Surrogate-model predictions for real and hypothetical materials.

Q: What does ML-r2SCAN+rVV10 give for amorphous 71.4Ga2O3·7.1In2O3·14.3SnO2·7.1GeO2 (remark: a learned potential made the glass)?
A: The tensile modulus is 120 GPa.

Q: What does ML-r2SCAN give for Rb4SrU3O12 (R-3m)?
A: The enthalpy of formation is -3.0 eV per atom.